Estimated by a model fitted to DFT

{"formula": "fcc Pt (100) on a monoclinic TiS3 (10-1) substrate", "xc": "ML-r2SCAN+rVV10", "remark": "this method failed a lab check: work of separation", "W_sep [J/m^2]": 1.97}
{"formula": "cubic LaPt2 (110) on a cubic BaMoO3 (110) substrate", "xc": "ML-r2SCAN+rVV10", "W_sep [J/m^2]": 1.89}